Calculated results with some random noise added

Within approximate HSE06, O substituting for C paired with B at a site normally held by Si at nearest-neighbour distance in 4H-SiC is found to have a +1/0 thermodynamic level (from VBM) of 3.09 eV.
The La-on-Zr substitution in the first coordination shell of interstitial F in monoclinic ZrO2 (P21/c) was studied in approximate HSE06 (remark: La_Zr–F_i(+1) can rearrange into a lower defect; the host may rearrange around La_Zr–F_i(+1); a lower state of La_Zr–F_i(+1) may be missing; the host may rearrange around La_Zr–F_i(0)), where its transition level above valence band (+1/0) equals 0.08 eV.